Crystal & Symmetry & Method & Result \\
\hline
ScHoNd$_2$O$_6$ & No. 51 & ML-DFT (r2SCAN) & electronic permittivity by r2SCAN 4.4 \\
Ba3Ca2O5 & P21/c & ML-DFT (r2SCAN) & electronic permittivity by r2SCAN 3.8 \\
RaSeO$_3$ & No. 14 & ML-hybrid DFT (HSE06) & electronic permittivity 3.1 \\
MnLaF$_6$ & No. 14 & ML-hybrid DFT (HSE06) & electronic permittivity 2.4 \\
Cu$_2$Nb$_5$PO$_{13}$ & No. 15 & ML-hybrid DFT (HSE06) & electronic permittivity 5.5 \\
SnBe$_{12}$Mg$_3$S$_{16}$ & No. 119 & ML-DFT (r2SCAN) & electronic permittivity by r2SCAN 5.3 \\
Mg$_2$BaO$_3$ & No. 71 & ML-DFT (r2SCAN) & electronic permittivity 3.5 \\
MoO3 & P4/nmm & ML-hybrid DFT (HSE06) & electronic permittivity 5.9 \\
K3LiTiO2F4 & I4mm & ML-DFT (r2SCAN) & electronic permittivity by r2SCAN 2.5 \\
NbScNi$_2$O$_6$ & No. 2 & ML-hybrid DFT (HSE06) & electronic permittivity 4.7 \\
Mo$_2$CrY$_6$S$_9$O$_{36}$ & No. 79 & ML-DFT (r2SCAN) & electronic permittivity 3.2 \\
Sn$_5$Ni$_3$Li$_4$O$_{16}$ & No. 1 & ML-r2SCAN+U and HSE06 & electronic permittivity 4.3 \\